| Compound | Method | Remark | Work of separation [J/m2] |
|---|---|---|---|
| rhombohedral Bi(0001)/orthorhombic BaPdS2(110) interface | ML-r2SCAN+rVV10 | this method failed a lab check | 0.4 |
| hexagonal Ti2AlC(0001)/B1 NdSb(100) interface | ML-r2SCAN+rVV10 | this method failed a lab check | 2.5 |
| cubic V3Si(100)/chalcopyrite AgAlTe2(103) interface | ML-r2SCAN+rVV10 | this method failed a lab check | 2.2 |
| cubic CdS(100)/cubic ZnTe(110) interface | ML-r2SCAN+rVV10 | this method failed a lab check | 0.7 |
| cubic C(111)/bct In(101) interface | ML-r2SCAN+rVV10 | this method failed a lab check | 3.2 |
| face-centered cubic Rh(100)/orthorhombic BaI2(001) interface | ML-r2SCAN+rVV10 | this method failed a lab check | 1.1 |
| tetragonal MgAs4(101)/hexagonal AlN(11-20) interface, coincidence cell 2 | ML-r2SCAN+rVV10 | this method failed a lab check | 1.0 |
| trigonal CaMg2Bi2(10-11)/cubic Ge(110) interface | ML-r2SCAN+rVV10 | this method failed a lab check | 0.8 |
| cubic ScAs(100)/cubic LaMg(100) interface | ML-r2SCAN+rVV10 | this method failed a lab check | 1.5 |
| tetragonal Cu2ZnSiTe4(001)/rhombohedral Bi2Se3(0001) interface | ML-r2SCAN+rVV10 | this method failed a lab check | 0.4 |
| monoclinic NbAs2(20-1)/cubic LaMg2(110) interface, coincidence cell 4 | ML-r2SCAN+rVV10 | this method failed a lab check | 2.6 |
| Pnma PtGe(011) on Pna21 ZnSiN2(100) | ML-r2SCAN+rVV10 | this method failed a lab check | 1.8 |
| trigonal CuScS2(11-20)/tetragonal GeO2(100) interface | ML-r2SCAN+rVV10 | this method failed a lab check | 0.7 |
| cubic NaCl(100)/BeCN2(100) (I-42d) interface, coincidence cell 2 | ML-r2SCAN+rVV10 | this method failed a lab check | 0.4 |
| cubic TiN(100)/NaCl-type ThP(100) interface | ML-r2SCAN+rVV10 | this method failed a lab check | 1.2 |
| trigonal SrMg2Sb2(10-11)/orthorhombic FeAl3Si2(001) interface | ML-r2SCAN+rVV10 | this method failed a lab check | 1.2 |
| rhombohedral MoB2(10-14)/orthorhombic YF3(010) interface | ML-r2SCAN+rVV10 | this method failed a lab check | 0.6 |
| cubic VN(100)/TaN(10-10) (P-6m2) interface | ML-r2SCAN+rVV10 | this method failed a lab check | 2.6 |
| cubic Nb3Ge(110)/cubic perovskite KMgH3(110) interface | ML-r2SCAN+rVV10 | this method failed a lab check | 1.9 |
| monoclinic As2Te3(201)/ζ-Fe2N-type V2C(010) interface | ML-r2SCAN+rVV10 | this method failed a lab check | 2.7 |
| Pnma Cd2GeAs4(001) on F-43m ScPdSb(110) | ML-r2SCAN+rVV10 | this method failed a lab check | 1.2 |
| Fm-3m Ni(110) on R-3 BaSnF6(01-12), fit 2 | ML-r2SCAN+rVV10 | this method failed a lab check | 0.8 |
| hexagonal close-packed Lu(0001)/cubic TaN(100) interface, coincidence cell 2 | ML-r2SCAN+rVV10 | this method failed a lab check | 3.3 |
| trigonal La2O3(01-11)/hexagonal Na3Sb(0001) interface | ML-r2SCAN+rVV10 | this method failed a lab check | 0.6 |